Estimated by a model fitted to DFT

Formula  Space group  Case  Method  Migration barrier [eV]
MoS2  P63/mmc  Cl interstitial migration, bulk 2H, q = +1  ML-estimated HSE06  0.81
AlN  -  Pd interstitial migration, q = +2  ML-r2SCAN  1.53
LaAlO3  R-3c  vanadium migration by the interstitial mechanism, rhombohedral, charge +3  ML-estimated r2SCAN  2.18
ZnS  F-43m  As–vacancy pair moving on the S sublattice, zinc-blende, q = +1  ML-estimated r2SCAN  1.98
GaSb  -  Hf–vacancy pair moving on the Ga sublattice, q = -2  ML-estimated r2SCAN  1.97
SiC  F-43m  vanadium interstitial migration, 3C, q = +4  ML-r2SCAN  2.97
Y3Al5O12  Ia-3d  Br interstitial migration, garnet, q = +3  ML-predicted r2SCAN  1.46
ZnTe  -  Mn interstitial migration, q = 0  surrogate r2SCAN  0.48